Surrogate-model predictions

Crystal & Space group & Method & Interband ε2 (0.5 eV) \\
\hline
CoAgAl2 & P4/mmm & ML-r²SCAN & 21.7 \\
SnRhIrSi$_{2}$ & I-4m2, No. 119 & ML-r²SCAN & 42.2 \\
Ca$_{2}$MgGeN & P4/mmm, No. 123 & ML-r²SCAN & 10.6 \\
Ca2Pd4BiAs3 & P-4m2 & ML-r²SCAN & 77 \\
La$_{2}$HfAl$_{3}$Ge$_{4}$ & P-4m2, No. 115 & ML-r²SCAN & 71 \\
YMgGa$_{6}$ & P4/mmm, No. 123 & ML-r²SCAN & 123 \\
PdTeS & P3m1, No. 156 & ML-r2SCAN+rVV10 & 55 \\
Sr6Ga2Sb & Immm & ML-r²SCAN & 24.3 \\
Pd4Ag2Cu3 & C2/m & ML-r²SCAN & 40.3 \\
Mg$_{2}$Cu$_{7}$SnAu$_{41}$ & C2/m, No. 12 & ML-r²SCAN & 115 \\
Li$_{12}$Sc$_{9}$Ta$_{2}$Sb$_{12}$As$_{4}$ & Immm, No. 71 & ML-r²SCAN & 9.5 \\
Sc2CoGe2 & I4/mmm & ML-r²SCAN & 37.6 \\
Dy$_{2}$SbPd$_{2}$Br & I-4m2, No. 119 & ML-r²SCAN & 5.1 \\
NbTiRuZn & I-4m2 & ML-r²SCAN & 55 \\
K$_{3}$TiTa$_{3}$Te$_{8}$ & R-3m, No. 166 & ML-r²SCAN & 15.1 \\
Sr$_{8}$La$_{4}$Ge$_{8}$Pd$_{8}$PtRh$_{2}$ & Fm-3m, No. 225 & ML-r²SCAN & 46 \\
La$_{6}$PtS$_{5}$ & I-43m, No. 217 & ML-r2SCAN+rVV10 & 66 \\
CaGeIr$_{2}$N$_{2}$ & P-3m1, No. 164 & ML-r²SCAN & 35.3 \\
CaPd$_{2}$Pt$_{3}$ & P1, No. 1 & ML-r²SCAN & 94 \\
Th$_{2}$NiPtC & P4/mmm, No. 123 & ML-r²SCAN & 36.4 \\
Ti2Pt2Au & P4/mbm & ML-r²SCAN & 61 \\
Zn$_{2}$Si$_{6}$Sn & P4/mmm, No. 123 & ML-r²SCAN & 8.8 \\
Ti2VIr2CoAl2 & P-4m2 & ML-r²SCAN & 10.1 \\
Hf$_{4}$SnAu$_{2}$P & P-6m2, No. 187 & ML-r²SCAN & 50 \\